Learned estimates of DFT results for real and hypothetical materials (not first-principles results):

ScNb₂Ga₆ (P6/mmm, No. 191) | ML-r2SCAN meta-GGA | bulk modulus (K): 125 GPa